{"compound": "NaMgVO4", "space_group": "Pnma", "system": "Na on Mg's site", "method": "ML-DFT-HSE06", "remark": "further charges may be stable", "(+/0) CTL above the VBM [eV]": 0.37}
{"compound": "rhombohedral Sr₂CuO₂Br", "space_group": "R3̄m, #166", "system": "Hᵢ defect", "method": "ML-DFT-HSE06", "remark": "further charges may be stable", "(+/0) CTL above the VBM [eV]": 2.21}
{"compound": "ZnSiAs2", "space_group": "I-42d", "system": "Si on Zn's site", "method": "ML-r2SCAN with HSE06 band edges", "remark": "further charges may be stable", "(+/0) CTL above the VBM [eV]": 1.29}
{"compound": "monoclinic Sr₃U₂N₆", "space_group": "C2/m, #12", "system": "Srᵢ defect", "method": "ML-DFT-HSE06", "remark": "further charges may be stable", "(+/0) CTL above the VBM [eV]": 2.07}
{"compound": "SrZr4(PO4)6", "space_group": "R-3", "system": "Nb on Zr's site", "method": "ML-r2SCAN with HSE06 band edges", "remark": "further charges may be stable", "(+/0) CTL above the VBM [eV]": 4.09}
{"compound": "chalcopyrite BeGeN₂", "system": "V_N defect", "method": "ML-r2SCAN with HSE06 band edges", "remark": "further charges may be stable", "(+/0) CTL above the VBM [eV]": 3.19}
{"compound": "monoclinic In₆S₇", "space_group": "P2₁/m, #11", "system": "F_S defect", "method": "ML-r2SCAN with HSE06 band edges", "remark": "further charges may be stable", "(+/0) CTL above the VBM [eV]": 0.74}
{"compound": "orthorhombic BaHgSe₂", "space_group": "Pmc2₁, #26", "system": "Eu_Ba defect", "method": "ML-r2SCAN+rVV10 with HSE06 band edges", "remark": "further charges may be stable", "(+/0) CTL above the VBM [eV]": 0.54}
{"compound": "orthorhombic Cu₂CdGeTe₂Se₂", "space_group": "Fmm2, #42", "system": "Sb_Ge defect", "method": "ML-r2SCAN+rVV10 with HSE06 band edges", "remark": "further charges may be stable", "(+/0) CTL above the VBM [eV]": 0.46}
{"compound": "CaAl2O4", "space_group": "P21/m", "system": "As on O's site", "method": "ML-r2SCAN with HSE06 band edges", "remark": "further charges may be stable", "(+/0) CTL above the VBM [eV]": 2.81}
{"compound": "Li4UO5", "space_group": "I4/m", "system": "F on O's site", "method": "ML-r2SCAN with HSE06 band edges", "remark": "further charges may be stable", "(+/0) CTL above the VBM [eV]": 2.59}
{"compound": "monoclinic Y₂W₄O₁₅", "space_group": "P2₁/c, #14", "system": "N_O defect", "method": "ML-DFT-HSE06", "remark": "further charges may be stable", "(+/0) CTL above the VBM [eV]": 1.71}
{"compound": "AgIn5S8", "space_group": "F-43m", "system": "La on Ag's site", "method": "ML-DFT-HSE06", "remark": "further charges may be stable", "(+/0) CTL above the VBM [eV]": 0.92}
{"compound": "xenotime ErPO₄", "system": "iron on the erbium site", "method": "ML-DFT-HSE06", "remark": "further charges may be stable; 4f levels left out", "(+/0) CTL above the VBM [eV]": 0.02}
{"compound": "trigonal BaMg₂Bi₂", "space_group": "P3̄m1, #164", "system": "La_Ba defect", "method": "ML-r2SCAN+rVV10 with HSE06 band edges", "remark": "further charges may be stable", "(+/0) CTL above the VBM [eV]": 1.12}
{"compound": "Zn3Sc2N4", "space_group": "P4/mmm", "system": "Ho on Zn's site", "method": "ML-DD-RSH-CAM", "remark": "further charges may be stable; 4f levels left out", "(+/0) CTL above the VBM [eV]": 1.41}